Predictions of a model fitted to DFT for materials that may not exist (not calculations)

[ML-r2SCAN+rVV10 with HSE06 band edges] Sb2S3(100) (Pnma) with a CoSn(10-10) (P6/mmm) overlayer (remark: this method failed a lab check): electron barrier = 0.69 eV